According to ML-GGA-PBEsol, LiBeN in C2/m has a shear modulus μ of 73 GPa.
According to ML-HSE, BaAg2RuF8 in P2/m has an estimated band-gap energy of 2.26 eV.
At the ML-r²SCAN level, the (102) surface of BaPd2Si2 in P4/mmm shows a surface energy γ of 0.82 J m-2.
According to ML-r²SCAN, SrAg2TiS4 in I222, no. 23 has an ε∞ of 7.90.
At the ML-r2SCAN with HSE06's shift level, amorphous Hf73Mg17Zr10 oxide (remark: a learned potential made the glass; this method failed a lab check) shows an estimated Tauc gap of 5.46 eV.
At the ML-r2SCAN+U level, BiAu2CrO6 in Cmmm, no. 65 shows a ΔHf of -1.01 eV per atom.
At the ML-r2SCAN with HSE06's shift level, a-Al24.4Bi15.6O60 (remark: a learned potential made the glass; this method failed a lab check) shows an estimated Tauc gap of 3.78 eV.
At the ML-HSE06+SOC level, the Al0.375Ga0.625As0.5625Sb0.4375/Al0.75In0.25As heterojunction grown on In0.75Al0.25As(001) (remark: this method failed a lab check) shows a band offset VBM(Al0.375Ga0.625As0.5625Sb0.4375) − VBM(In0.25Al0.75As) of 0.49 eV.